| Formula | Method | Remark | p-type Schottky barrier [eV] |
|---|---|---|---|
| YCu5/Si(110) stack | ML-r²SCAN with HSE06 band edges | this method failed a lab check | 0.69 |
| ZrRu2/ZnSe(110) stack | ML-r²SCAN with HSE06 band edges | this method failed a lab check | 1.68 |
| ScPd2Ga/Si(111) stack | ML-r²SCAN with HSE06 band edges | this method failed a lab check | 0.72 |
| CuGa2/AlGaN2(0001) stack | ML-r²SCAN with HSE06 band edges | this method failed a lab check | 2.34 |
| Hf2Si/β-Ga2O3(100) stack | ML-r²SCAN with HSE06 band edges | this method failed a lab check | 4.12 |
| PtSn4/Ge(100) stack | ML-r²SCAN with HSE06 band edges | this method failed a lab check | 0.01 |
| Mg2Au/Ge(110) stack | ML-r²SCAN with HSE06 band edges | this method failed a lab check | 0.05 |
| Zr5Si3/CdS(000-1) stack | ML-r²SCAN with HSE06 band edges | this method failed a lab check | 1.87 |
| Hf4CuSi4/6H-SiC(000-1) stack | ML-r²SCAN with HSE06 band edges | this method failed a lab check | 1.89 |
| ErAu on In2AsP(001) | ML-r²SCAN with HSE06 band edges | this method failed a lab check; 4f levels left out | 1.08 |
| MoNi3/AlN(0001) stack | ML-r²SCAN with HSE06 band edges | this method failed a lab check | 2.75 |
| NbS on AlGaN2(10-10) | ML-r²SCAN with HSE06 band edges | this method failed a lab check | 2.56 |
| ScRe2/Ge(110) stack | ML-r²SCAN with HSE06 band edges | this method failed a lab check | 0.19 |
| ScAs/4H-SiC(000-1) stack | ML-r²SCAN with HSE06 band edges | this method failed a lab check | 1.09 |
| La5Si3/N-terminated diamond(110) stack | ML-r²SCAN with HSE06 band edges | this method failed a lab check | 2.79 |
| Pd2Ga/InAlP2(001) stack | ML-r²SCAN with HSE06 band edges | this method failed a lab check | 0.99 |